Predictions of a model fitted to DFT for known or invented materials (not simulated directly):

Calculations on the point defect Zn_Zr in Ba1 O3 Zr1 in R-3c with ML-HSE06 (remark: further charges may be stable) yield a trap level Et − Ev (1+/0) of 0.61 eV.
Calculations on the point defect V_O in Cd2 Cs14 O9 in P-3 with ML-DD-RSH-CAM (remark: further charges may be stable) yield a trap level Et − Ev (1+/0) of 3.29 eV.
Calculations on Ba on Au's site in AuPS4 in P-1 with ML-DD-RSH-CAM (remark: further charges may be stable) yield a trap level Et − Ev (1+/0) of 0.81 eV.
Calculations on interstitial Se in MgHgSe2 in P-4m2 with ML-r2SCAN+rVV10 with HSE06 band edges (remark: further charges may be stable) yield a trap level Et − Ev (1+/0) of 0.46 eV.
Calculations on the point defect Se_Zn in Se1 Te2 Zn3 in Cc with ML-DD-RSH-CAM (remark: further charges may be stable) yield a trap level Et − Ev (1+/0) of 0.54 eV.
Calculations on the point defect Se_Te in Al2 Se2 Te1 in I41md with ML-r2SCAN+rVV10 with HSE06 band edges (remark: further charges may be stable) yield a trap level Et − Ev (1+/0) of 0.08 eV.
Calculations on the point defect Cr_Cu in Cu3 P1 S1 Se3 in P1 with ML-r2SCAN with HSE06 band edges (remark: further charges may be stable) yield a trap level Et − Ev (1+/0) of 0.62 eV.
With ML-r2SCAN+rVV10 with HSE06 band edges, we obtain for the point defect C_N in Br1 N1 Th1 in P4/nmm (remark: further charges may be stable) a trap level Et − Ev (1+/0) of 1.12 eV.
Calculations on the point defect N_O in Nb1 O2 in I41/a with ML-r2SCAN with HSE06 band edges (remark: further charges may be stable) yield a trap level Et − Ev (1+/0) of 0.39 eV.
With ML-r2SCAN with HSE06 band edges, we obtain for the point defect H_i in Li1 O12 P3 V2 in P21/c (remark: further charges may be stable) a trap level Et − Ev (1+/0) of 1.96 eV.
Calculations on As vacancy in Mg2SnSiAs4 in I-4 with ML-r2SCAN+rVV10 with HSE06 band edges (remark: further charges may be stable) yield a trap level Et − Ev (1+/0) of 0.72 eV.
Calculations on the point defect Re_Mo in ordered W0.5Mo0.5S2 in Amm2 with ML-r2SCAN+rVV10 with HSE06 band edges (remark: further charges may be stable) yield a trap level Et − Ev (1+/0) of 1.16 eV.
With ML-HSE06, we obtain for the point defect La_Sr in As1 F1 Sr1 Zn1 in P4/nmm (remark: further charges may be stable) a trap level Et − Ev (1+/0) of 1.43 eV.
With ML-r2SCAN+rVV10 with HSE06 band edges, we obtain for H vacancy in Sb20H14N2 in Pmn21 (remark: further charges may be stable) a trap level Et − Ev (1+/0) of 0.30 eV.
Calculations on the point defect Zr_Se in As1 In3 Se3 in P21/m with ML-HSE06 (remark: further charges may be stable) yield a trap level Et − Ev (1+/0) of 0.54 eV.
With ML-r2SCAN with HSE06 band edges, we obtain for the point defect Bi_i in Bi1 Nb7 O19 in P-6c2 (remark: further charges may be stable) a trap level Et − Ev (1+/0) of 3.31 eV.
With ML-DD-RSH-CAM, we obtain for the point defect Tl_Pb in Pb1 Te1 in Fm-3m (remark: further charges may be stable) a trap level Et − Ev (1+/0) of 0.11 eV.
Calculations on the point defect Nb_Ti in Ge1 O8 Ti3 in C222 with ML-HSE06 (remark: further charges may be stable) yield a trap level Et − Ev (1+/0) of 3.80 eV.
With ML-HSE06, we obtain for the point defect V_Nb in Lu1 Nb1 O3 in Pbcm (remark: further charges may be stable) a trap level Et − Ev (1+/0) of 0.33 eV.
Calculations on a vanadium-for-beryllium substitution in As4 Be1 Sn2 Zn1 in I-4 with ML-r2SCAN with HSE06 band edges (remark: further charges may be stable) yield a trap level Et − Ev (1+/0) of 0.69 eV.
Calculations on O vacancy in Sc2W3O12 in P2/c with ML-HSE06 (remark: further charges may be stable) yield a trap level Et − Ev (1+/0) of 3.92 eV.
With ML-HSE06, we obtain for Si on B's site in SrB2S4 in P21/c (remark: further charges may be stable) a trap level Et − Ev (1+/0) of 2.59 eV.
Calculations on the point defect H_i in P2 Pd1 in C2/c with ML-r2SCAN with HSE06 band edges (remark: further charges may be stable) yield a trap level Et − Ev (1+/0) of 0.97 eV.
Calculations on the point defect O_P in ordered Ga0.25In0.75P in P-43m with ML-HSE06 (remark: further charges may be stable) yield a trap level Et − Ev (1+/0) of 1.27 eV.